Rough figures, taken from calculations and perturbed at random

We ran approximate HSE06 on a nearest-neighbor pair of Ti on the Hf site and S replacing an O atom in monoclinic HfO2 and found that its ε(+4/+2) above the valence band maximum is 2.11 eV.
We ran approximate HSE06 on the Al_Ti-H_i pair in rutile TiO2 (remark: sensitive to the host's soft mode) and found that its ε(+1/0) above the valence band maximum is 0.55 eV.
When the F_O substitutional defect immediately neighbouring the Cl-on-O substitution in m-ZrO2 is calculated with approximate HSE06, the transition level for +2/+1 relative to the VBM is 4.88 eV.
We ran approximate HSE06 on a single S atom replacing O as a nearest neighbour of interstitial O in β-Ga2O3 (remark: S_O–O_i(+2) has rearranged away from the named sites) and found that its +2/0 thermodynamic level (from VBM) is 2.45 eV.
When the nearest-neighbour pair of the Cu_Ga substitutional defect and N occupying one As site in zinc-blende GaAs in F-43m is calculated with approximate HSE06, the (0/-1) level measured from the valence band maximum is 0.65 eV.
We ran approximate HSE06 on a complex of Ga substituting for Zn and the In vacancy at nearest-neighbour separation in InGaZnO4 in P2/m (an ordered alloy) (remark: Ga_Zn–v_In can rearrange into a lower defect) and found that its -1/-2 ionization level above the VBM is 0.83 eV.
When Zn substituting for Al beside a Hf_Al substitution in α-Al2O3 in R-3c is calculated with approximate HSE06 (remark: Hf_Al–Zn_Al(-2) is lower with its parts further apart), the -1/-2 charge-state transition energy above the VBM is 8.05 eV.
When the N_O-V_O complex in cubic Y2O3 is calculated with approximate HSE06, the -1/-2 ionization level above the VBM is 5.63 eV.